Mg2GeO4 in Imma, (010) surface, from the bulk band edges; ML-r2SCAN meta-GGA; ionization potential 6.36 eV
Cs2KZrOF5 in I4mm, (114) surface, from the bulk band edges; ML-r2SCAN meta-GGA; ionization potential 5.54 eV
(010)-oriented Sb2S3 surface in Pnma, orthorhombic, from the bulk band edges; ML-r2SCAN meta-GGA; ionization potential 5.68 eV
(110)-oriented KAsS5 surface in Ibam, orthorhombic, from the bulk band edges; ML-HSE06 hybrid DFT; ionization potential 5.79 eV
(100)-oriented MnSnF4 surface in P-1, triclinic, from the bulk band edges; ML-r²SCAN+U; ionization potential 5.88 eV
CsNi(CN)4·5H2O in C2/m, (010) surface, from the bulk band edges; ML-HSE06 hybrid DFT; ionization potential 6.91 eV
(011)-oriented KSc2CuS4 surface in Cmcm, orthorhombic, from the bulk band edges; ML-HSE06 hybrid DFT; ionization potential 5.18 eV
(201)-oriented ZnBr2 surface in C2/m, monoclinic, from the bulk band edges; ML-r²SCAN+rVV10; ionization potential 7.25 eV
Ga2TeF4 in Pc, (010) surface, from the bulk band edges; ML-HSE06 hybrid DFT; ionization potential 6.92 eV
(310)-oriented MgCN2 surface in I-42d, tetragonal, from the bulk band edges; ML-HSE06 hybrid DFT; ionization potential 6.80 eV
(10-10)-oriented NaSrP surface in P63/mmc, hexagonal, from the bulk band edges; ML-HSE06 hybrid DFT; ionization potential 2.70 eV
(012)-oriented Rb2(OH)Br surface in P21/m, monoclinic, from the bulk band edges; ML-r2SCAN meta-GGA; ionization potential 5.13 eV
NaTlGeF6 in P312, (2-1-12) surface, from the bulk band edges; ML-r2SCAN meta-GGA; ionization potential 7.57 eV
(001)-oriented SrMgSi surface in Pnma, orthorhombic, from the bulk band edges; ML-HSE06 hybrid DFT; ionization potential 2.17 eV
(010)-oriented Na2Li4Ti3O9 surface in Fddd, orthorhombic, from the bulk band edges; ML-r2SCAN meta-GGA; ionization potential 5.74 eV
(001)-oriented Ba2GeAs2 surface in P21/c, monoclinic, from the bulk band edges; ML-HSE06 hybrid DFT; ionization potential 3.31 eV
Ba2ThO4 in I4/mmm, (101) surface, from the bulk band edges; ML-r2SCAN meta-GGA; ionization potential 3.98 eV
(101)-oriented CsCaPO4 surface in P-1, triclinic, from the bulk band edges; ML-r2SCAN meta-GGA; ionization potential 5.15 eV
Ra2Nb6O15(TeO3)2 in C2/m, (20-1) surface, from the bulk band edges; ML-r2SCAN meta-GGA; ionization potential 7.28 eV
RbHgAsS3 in Cmce, (110) surface, from the bulk band edges; ML-HSE06 hybrid DFT; ionization potential 5.62 eV
(100)-oriented Sr2TiVO6 surface in C2/m, monoclinic, from the bulk band edges; ML-r²SCAN+U; ionization potential 5.14 eV
(010)-oriented C12H9Cl4NO surface in P-1, triclinic, from the bulk band edges; ML-r2SCAN meta-GGA; ionization potential 5.60 eV
(30-1)-oriented PbCo(ZrO3)2 surface in P-1, triclinic, from the bulk band edges; ML-HSE06 hybrid DFT; ionization potential 6.13 eV
Ba2SnS4 in Pbam, (100) surface, from the bulk band edges; ML-r2SCAN meta-GGA; ionization potential 5.25 eV
(001)-oriented Sb2S6O21 surface in P-1, triclinic, from the bulk band edges; ML-HSE06 hybrid DFT; ionization potential 9.88 eV
GaNbO3 in Cm, (20-1) surface, from the bulk band edges; ML-r2SCAN meta-GGA; ionization potential 5.42 eV
(100)-oriented cubic perovskite SrSiO3 surface, from the bulk band edges; ML-HSE06 hybrid DFT; ionization potential 5.74 eV
C10H13O11Pr in P-1, (111) surface, from the bulk band edges; ML-r²SCAN+rVV10 (remark: 4f levels left out); ionization potential 6.48 eV
WO(VO4) in Pna21, orthorhombic, (100) slab, from the bulk band edges; ML-r²SCAN+U; ionization potential 7.08 eV
C22H10F6 in P21/c, (10-1) surface, from the bulk band edges; ML-r²SCAN+rVV10; ionization potential 5.88 eV
C8H10N4Se2 in C2/c, (001) surface, from the bulk band edges; ML-HSE06 hybrid DFT; ionization potential 5.89 eV
(100)-oriented CsCl-type BaS surface, from the bulk band edges; ML-HSE06 hybrid DFT; ionization potential 5.85 eV